Neural-network predictions:

ML-LDA gives Sc3In2Cu3Si (space group P4/mmm, no. 123) a predicted band gap of 0.00 eV. ML-r2SCAN predicts that Y4TeTi2 (space group C2/m) has a shear modulus μ of 29.9 GPa. ML-r2SCAN+rVV10 with HSE06 band edges gives V on Si's site in Ba2SiSe4 (space group P21/m) (remark: further charges may be stable) an acceptor ionization energy (−/0) of 1.77 eV. ML-r2SCAN, quasi-harmonic to first order gives Ba2InGeSe5 (space group Cmc21, no. 36) a direction-averaged linear expansion coefficient αL(300 K) computed with the r2SCAN functional of 16.3 ppm/K.